Rough figures, taken from calculations and perturbed at random.

Note that the approximate HSE06 migration barrier (along [0 1 0]) for Sbᵢ diffusion in monoclinic Ga₂O₃ (C2/m, β-phase, q=+3) is 1.2 eV.
Applied to Sn substituting for Si in plane 3 (site 1, 4 Si neighbors) at the a-Hf₀.₅₀Si₀.₅₀/Si interface, sample 3, approximate r2SCAN (VASP, relaxed, spin orbit: False) gives the shift of the electron barrier as 0.01 eV.
For the binding energy (positive if they attract) (between neutral defects) of lithium at an interstitial site next to hafnium incorporated on the silicon sublattice in α-quartz SiO₂, approximate HSE06 yields 1.36 eV.
Turning to In substituting for Si in plane 3 (site 4, 4 Si neighbors) at the a-Ti₀.₅₀Si₀.₅₀/Si interface, sample 3, the approximate r2SCAN (VASP, relaxed, spin orbit: False) shift of the electron barrier amounts to 0.41 eV.
In this work, the segregation energy (from the interior of GaAs) for Li in an interfacial interstitial site of the GaAs/Ge(001) heterostructure (0.78·10¹⁴ at./cm²) at the approximate r2SCAN level is -0.31 eV.
Q: What is the approximate r2SCAN migration barrier (in all three dimensions) for Fᵢ diffusion in cubic Cu₂O (Pn-3m, cuprite, q=-1) (remark: The lowest form's or the saddle's largest moves, in the smaller cell and then in HSE06, add up to over 0.8 Å, so HSE06's value is less sure)? A: 0.39 eV.
We consider Bi in place of Ge at the interface of GaAs on Ge(001) (1.55×10¹⁴ per cm²), for which the approximate HSE06 energy relative to the main interface site (in place of Ge, in the interior of Ge) is 0.06 eV.
In approximate HSE06 + spin-orbit coupling, the shift of the electron barrier associated with the boron dopant replacing germanium at site 3 of atomic plane 4 (coordinated by 3 Ge and 1 Si) at the interface between Si₀.₅Ge₀.₅ and amorphous Ti₀.₅₀(Si,Ge)0.50, sample 3 is 0.65 eV.
For Be_Ge or Be_Si at the Si₀.₅Ge₀.₅/Si(001) interface (1.69·10¹⁴ at./cm²) (remark: the alloy is an ordered stand-in), the approximate HSE06 partition energy (inside Si0.5Ge0.5 less inside Si) is -0.63 eV.
The electron barrier from the lower sheet into the upper for a vertical MoₓW₁₋ₓSe₂ (x = 0.5)/MoTe₂ heterostructure of monolayers, according to approximate r2SCAN+rVV10 with HSE06 band edges, is -0.08 eV.
With the approximate r2SCAN+rVV10 with HSE06 band edges functional, the hole barrier from the lower sheet into the upper for a vertical BiI₃/PbI₂ heterostructure of monolayers (remark: this method failed a lab check: barrier for holes) works out to 0.02 eV.
For reference, the approximate r2SCAN with hybrid band edges electron barrier for amorphous Nb0.9Ga0.1O2.4 on InGaAs2 (remark: a learned potential made the glass; this method failed its lab check) is about 1.51 eV.
With exchange and correlation described by approximate r2SCAN, the activation energy of diffusion for the manganese–vacancy pair moving on the niobium sublattice in cubic Nb (Im-3m, bcc) is about 3.10 eV.
The approximate r2SCAN with HSE06 band edges prediction for the hole barrier of the GaN(0001)–TiCu₂Al interface (remark: this method failed its lab check) is 2.83 eV.
If approximate r2SCAN is used for Se in place of Ge or Si at the interface of Si0.5Ge0.5 on Si(001) (1.69×10¹⁴ per cm²) (remark: the alloy is an ordered stand-in), the resulting segregation energy (from the interior of Si0.5Ge0.5) is about -0.07 eV.
